Estimated by a model fitted to DFT

{"compound": "ZnTe", "space_group": "F-43m", "system": "Zr hopping via vacancies, zinc-blende, on Zn's site, paired with a vacancy of Zn, charge 0", "method": "estimated r2SCAN", "rate-limiting migration barrier [eV]": 1.47}